Estimated by a model fitted to DFT

Within ML-HSE06, the nearest-neighbour configuration of Zr substituting for Si and the B-on-Si substitution in 4H-SiC is found to have a binding energy (positive if they attract) (B_Si(-1) + Zr_Si(0) → B_Si–Zr_Si(-1)) of 0.23 eV.
Within ML-estimated HSE06, a F_N substitution paired with interstitial Co in wurtzite GaN [P63mc] is found to have a fixed-charge binding energy for F_N(0) + Co_i(+1) → F_N–Co_i(+1) of 0.84 eV.
The interstitial Ta atom carrying total charge +1 in La2O3 (hexagonal) was studied in ML-estimated r2SCAN, where its migration enthalpy equals 1.57 eV.
Substitutional Nb on the Zr sublattice next to Se replacing an O atom in monoclinic ZrO2 was studied in ML-estimated HSE06, where its complex binding energy with E_F at mid-gap equals 0.27 eV.